Estimates, from a fitted model

For each compound: ML-estimated compression modulus [GPa]; ML-estimated total thermal conductivity [W/(m K)]; ML-estimated melting point T_m [kelvin]; ML-estimated atomic volume [Å³/atom]; ML-estimated Debye temperature [K]
Sr5P3: 41.9 1.7 1700 30.5 261
InAsO₃: 67 4.0 1100 14.57 292
VSMo: 169 9 2000 14.50 397
KBa₀.₉₉Eu₀.₀₁P: 26.9 1.0 1200 33.9 199
As₄PdIr: 168 7.4 1400 17.54 353
HfTiInPt: 144 9 1900 18.43 251
MgGeAs₂ (magnesium germanium diarsenide): 63 8 1100 24.3 296
TiGe: 135 7.8 1800 16.14 473
Ba3Cl2O2: 45.8 1.3 1500 25.4 222
RhOBr: 36.4 10 1100 18.21 217
SrSi6CN10: 133 5.9 1800 12.25 666
Co₃GeS₂: 126 3.0 1200 13.41 405